# Predictions of a model fitted to DFT for known or invented materials (not calculations)

compound & space group & functional & result \\
\hline
tetragonal MgF2(100) grown on rhombohedral RbLaSe2(0001) & - & ML-r2SCAN+rVV10 & shortest distance across the interface 2.9 angstrom \\
MnSbInF6 & P312 & ML-r2SCAN+U and HSE06 & strongest infrared line wavenumber 306 1/cm \\